README: all listed values are machine-learned estimates of what the stated method would give and should not be cited as calculations or measurements. Some random noise has been added.

Our ML-estimated r2SCAN estimate of the relaxed adhesion energy (work per area to split the interface, minimized over which surface keeps the impurity) for spinel-type MgGa2O4(001) covered first with Ti at a dose of 1.1e15 cm^-2 and then with Co(0001) (remark: not checked against measurements) is 2.5 J/m2.
With ML-estimated r2SCAN+rVV10, the relaxed separation work (lower of the values for leaving the impurity on the film or on the substrate) for the Pd(001)/wurtzite-type ZnO(10-10) stack with Ti at 6.0 atoms per nm² between the layers (remark: this method failed a lab check: a work of adhesion's change between two substrates) is 3.8 J/m2.
The interfacial work of separation that ML-estimated r2SCAN assigns to a layer of TiAl(101) on a substrate of ZrO2-ended cubic perovskite-type BaZrO3(001) with O at a dose of 7.4e14 cm^-2 sandwiched between them (remark: not checked against measurements) is 1.0 J/m2.
What does ML-estimated r2SCAN+rVV10 give for the relaxed work of separation of Ir(111) on rutile-type OsO2(110) with B impurities at 6.6e14 cm⁻² trapped beneath the film (remark: this method has passed no lab check, and failed one on pairs that react)? 3.3 J/m2.
The predicted relaxed interfacial work of separation for NiAl(110)/ζ-Fe2N-type Mo2C(111) with 0.28 ML of Al between film and substrate (remark: this method has passed no lab check, and failed one on pairs that react), using ML-estimated r2SCAN+rVV10, is 2.8 J/m2.
Estimated impurity-modified work of separation for an interface holding a sheet density of 1.0e15 S atoms per cm² between Sn(100) and rock salt-type VC(110) (remark: this method has passed no lab check, and failed one on pairs that react) (ML-estimated r2SCAN+rVV10): 0.54 J/m2.
With exchange and correlation described by ML-estimated r2SCAN, the impurity-modified work of separation for the Cd(0001)/ZrO2(101) (tetragonal zirconia type) stack with B at an areal density of 12.1 nm^-2 between the layers (remark: not checked against measurements) is 0.8 J/m2.
If ML-estimated r2SCAN is used for an overlayer of W(110) on anti-CdI2-type Ta2C(01-11) with 8.0 atoms/nm² of O at the buried interface (remark: not checked against measurements), the resulting interfacial work of separation (both surfaces relaxed, impurity retained by the one that binds it more strongly) is 2.2 J/m2.
Going by ML-estimated r2SCAN+rVV10, the relaxed interfacial work of separation for C-ended tungsten carbide-type WC(0001) covered first with Zr at 1/4 monolayer coverage and then with Pd(111) (remark: this method has passed no lab check, and failed one on pairs that react) should be 2.8 J/m2.
Entry for the Ti(0001)/fluorite-type CaF2(111) interface after the addition of H at a dose of 1.0e15 cm^-2 (remark: this method failed a lab check: a work of adhesion's change between two substrates): ML-estimated r2SCAN+rVV10 impurity-modified work of separation = 0.60 J/m2.
For an overlayer of Pd(001) on CrB-type VB(101) with a sheet density of 7.4e14 Ti atoms per cm² at the buried interface (remark: this method has passed no lab check, and failed one on pairs that react), the relaxed separation work (lower of the values for leaving the impurity on the film or on the substrate) at the ML-estimated r2SCAN+rVV10 level of theory is about 3.89 J/m2.
